Q: What does ML-r²SCAN give for Rh and Cu on each other's sites in YRhCu2 [I4/mmm] (charge: 0)?
A: The defect formation energy E_form of a closely spaced antisite pair is 0.4 eV.

Q: What does ML-r²SCAN give for C6H12CaO14P2 [P-1]?
A: The κ_L (avg., isotopically pure, 300 K, r2SCAN-BTE) is 1.5 W/m-K.